Task: estimate the ML-r2SCAN+U shifted to the HSE06 gap result for the calcium cerium aluminum oxide CaCeAlO4 (space group #150).
Answer: photon energy at which the direct absorption coefficient reaches 10 μm⁻¹ 6.28 eV

Q: What does ML-r2SCAN+rVV10 shifted to the HSE06 gap give for K3Ba2La2TlSe8 (space group C2/m)?
A: The photon energy at which the direct absorption coefficient reaches 10 μm⁻¹ is 2.36 eV.